Estimated by a model fitted to DFT

Crystal, Symmetry, System, Theory, Remark, Result
bixbyite In2O3, Ia-3, Ga on In's site next to Li on In's site, ML-estimated HSE06 hybrid DFT, shallow levels aren't counted, double acceptor level (2-/1-) above E_v 1.43 eV
zincite (zinc(II) oxide), -, sulfur at the oxygen position paired with carbon at the oxygen position, ML-HSE06 hybrid DFT, shallow levels aren't counted, double donor level (1+/2+) above E_v 1 eV
hafnon (hafnium orthosilicate), -, vacant silicon site paired with lanthanum at the silicon position, surrogate HSE06 hybrid DFT, shallow levels aren't counted, double acceptor level (2-/1-) above E_v 2.81 eV
monoclinic zirconium oxide, #14, strontium at the zirconium position paired with rhenium at the zirconium position, estimated HSE06 hybrid DFT, shallow levels aren't counted, triple acceptor level (3-/2-) above E_v 5.12 eV
4H-silicon carbide, -, cobalt at an interstitial site paired with interstitial carbon, surrogate HSE06 hybrid DFT, shallow levels aren't counted, double donor level (1+/2+) above E_v 0.67 eV
alpha-quartz GeO2, P3121, Fe on Ge's site next to Si on O's site, estimated HSE06 hybrid DFT, shallow levels aren't counted, transition level (4+/5+) above E_v 0.05 eV
diamond-cubic Ge, Fd-3m, Bi on Ge's site next to interstitial N, ML-estimated HSE06 hybrid DFT, shallow levels aren't counted, donor level (0/1+) above E_v 0.15 eV
sapphire (aluminium oxide), -, copper at an interstitial site paired with iron at the aluminum position, ML-predicted HSE06 hybrid DFT, shallow levels aren't counted, triple acceptor level (3-/2-) above E_v 8.08 eV
baddeleyite-type hafnium dioxide, -, magnesium at the hafnium position paired with beryllium at the hafnium position, surrogate HSE06 hybrid DFT, shallow levels aren't counted, acceptor ionization energy (1-/0) 1.44 eV
silicon-I, -, potassium at an interstitial site paired with a substitutional silver dopant, surrogate HSE06 hybrid DFT, shallow levels aren't counted, donor level (0/1+) above E_v 0.37 eV
wurtzite aluminum nitride, #186, gallium at the nitrogen position paired with arsenic at the nitrogen position, surrogate HSE06 hybrid DFT, shallow levels aren't counted, triple donor level (2+/3+) above E_v 0.95 eV
rutile SnO2, P42/mnm, C on Sn's site next to Mg on Sn's site, ML-predicted HSE06 hybrid DFT, shallow levels aren't counted, donor level (0/1+) above E_v 0.69 eV
α-quartz silicon dioxide, #154, copper at an interstitial site paired with lithium at the silicon position, ML-predicted HSE06 hybrid DFT, shallow levels aren't counted, double acceptor level (2-/1-) above E_v 4.37 eV
2H-MoS2, P63/mmc, Mg on Mo's site next to Na on Mo's site, estimated HSE06 hybrid DFT, shallow levels aren't counted, acceptor ionization energy (1-/0) 0.05 eV
zinc-blende cadmium telluride, -, tantalum at the cadmium position paired with arsenic at the cadmium position, surrogate HSE06 hybrid DFT, shallow levels aren't counted, transition level (0/2+) above E_v 0.86 eV
wurtzite gallium(III) nitride, #186, molybdenum at the gallium position paired with iron at the gallium position, surrogate HSE06 hybrid DFT, shallow levels aren't counted, acceptor ionization energy (1-/0) 2.94 eV
HfZrO4 (HZO), #7, "cobalt at an interstitial site paired with hafnium on the zirconium site, ordered alloy phase", ML-estimated HSE06 hybrid DFT, shallow levels aren't counted, transition level (3+/4+) above E_v 0.77 eV
rhombohedral lanthanum aluminum oxide, #167, vanadium at an interstitial site paired with copper at the lanthanum position, estimated HSE06 hybrid DFT, shallow levels aren't counted, double acceptor level (2-/1-) above E_v 4.72 eV
α-stannous oxide, #129, magnesium at the tin position paired with lanthanum at the tin position, ML-predicted HSE06 hybrid DFT, shallow levels aren't counted, transition level (1-/1+) above E_v 0.22 eV